- BiIn6Ca2 [P-62m, #189]: ML-DFT-r2SCAN elastic shear modulus 8.8 GPa